Estimates, from a fitted model

ML-estimated bandgap [eV]
LiFe(IO₃)₄, 2.5
NaAsGeO5, 4.7
NaSrCO3F, 6.4
orthorhombic Na₂CdGeS₄ [Pmn2₁], 2.9
Rb₃Ba₅B₄F₂₅, 9.9
CeTlHoAgS₄, 1.7
Al₀.₁FeC₂.₉, 1.3
Eu2CuSe2.4S0.6, 1.5
NdCr0.04V0.96O4, 3.4
CaW₀.₈₅Cr₀.₁₅O₄, 4.1
Cr3H2OF12 [Cm], 2.2
P2Te2S, 1.4
GeFe₄S₈, 0.74
NaLiZnSe2, 2.7
SiAs₁.₉₉P₀.₀₁, 1.0
Ca₇PbW₂N₁₀, 2.2
ZnC2(SN)2 [C2/m], 4.2
Ca₂NdNbO₆, 3.9
Rb₂SnI₂.₁Cl₃.₉, 2.4
Sr0.94Ba0.06SeO4, 4.8
Na₂La₂B₂TeO₁₀, 4.0
orthorhombic Cu₂GeSe₁.₈₅S₁.₁₅ [Imm2], 1.1
K₂Pd₀.₉₇Ca₀.₀₃F₄, 2.8
Ag₂SiS₃, 2.8
SrV2SeO8, 2.4
Zn(LaO3)2, 3.9
Sr₂.₇Ca₀.₃CoRu₂O₉, 0.9
V0.1Sn0.9Se, 0.70
Cd₀.₉₂Hg₀.₀₈Te, 1.2
BaAg₂SiS₄, 2.4
Cs₅BiP₃.₈Ti₀.₂Se₁₂, 1.6
Lu₃PO₇, 6.3